Machine-learning estimates, not calculations

With estimated r²SCAN+rVV10, we obtain for P6/mmm YbSi2(10-11) on I4/mmm VNi3(101) an interface separation energy of 3.84 J/m². With estimated r²SCAN+rVV10, we obtain for CdZnTe$_2$(100) [zincblende (110)] grown on KBr(100) an interface separation energy of 0.19 J/m². Calculations on Nb(111) grown on Pt$_2$Si(101) with estimated r²SCAN+rVV10 yield an interface separation energy of 4.34 J/m². With estimated r²SCAN+rVV10, we obtain for NbB(010) grown on ZnPtF$_6$(01-12) (remark: this method failed a lab check: work of separation) an interface separation energy of 4.83 J/m².